# Neural-network predictions for real and hypothetical materials (not calculations)

[ML-r2SCAN meta-GGA] CdBe₂Te₃ (space group Fdd2): hole mass = 0.5 m_e
[ML-r²SCAN+U+rVV10] KCdCoCl₅ (space group C2/c): hole mass = 6 m_e
[ML-r2SCAN meta-GGA] SrPo₇O₁₅ (space group P1̄): hole mass = 3 m_e
[ML-r²SCAN+rVV10] Li₁₀I₅Br₉F₆ (space group C2/m): hole mass = 1.3 m_e
[ML-r2SCAN meta-GGA] Na₂Pu₂O₇ (space group P1̄): hole mass = 6 m_e
[ML-r2SCAN meta-GGA] NaMgCo₂I₂O₁₂ (space group P312): hole mass = 12 m_e
[ML-r²SCAN+rVV10] Ge₄SeS₃ (space group P1̄): hole mass = 0.7 m_e
[ML-r²SCAN+rVV10] K₄TeSe (space group P4/mmm): hole mass = 7 m_e
[ML-r2SCAN meta-GGA] Sr₅Cr₂O₆ (space group C2/c): hole mass = 6 m_e
[ML-r²SCAN+rVV10] SrPb₅S₆ (space group C2/m): hole mass = 0.27 m_e
[ML-r²SCAN+U+rVV10] Al₂VBr₈ (space group C2/c): hole mass = 26 m_e
[ML-r2SCAN meta-GGA] Ba2Zr3RuF20 (space group P1): hole mass = 48 m_e
[ML-r²SCAN+U] BaTaNb₂VO₉ (space group Pnma): hole mass = 4 m_e
[ML-r2SCAN meta-GGA] CsBa₄(BO₃)₃ (space group P2/c): hole mass = 8 m_e
[ML-r2SCAN meta-GGA] CoGe2F6 (space group Cm): hole mass = 10 m_e
[ML-r2SCAN meta-GGA] Ba₃Ge₂Pd₄O₁₅ (space group Cmc2₁): hole mass = 7 m_e
[ML-r2SCAN meta-GGA] Nd₄TiO₈ (space group Pnma): hole mass = 3.2 m_e
[ML-r²SCAN+rVV10] Cs₄SnSiS₆ (space group Cm): hole mass = 7 m_e
[ML-r²SCAN+rVV10] K6Ti3Sb2P4 (space group Pmc21): hole mass = 1.2 m_e
[ML-r²SCAN+rVV10] TlSbBr₄ (space group C2/c): hole mass = 1.5 m_e
[ML-r2SCAN meta-GGA] weberite-type Pr₃NbO₇: hole mass = 2.0 m_e
[ML-r2SCAN meta-GGA] K6PS5I (space group Cc): hole mass = 9 m_e
[ML-r²SCAN+rVV10] CsLiTlCuCl12 (space group P1): hole mass = 8 m_e
[ML-r²SCAN+rVV10] C₃S₂Cl₄ (space group P2₁/c): hole mass = 6 m_e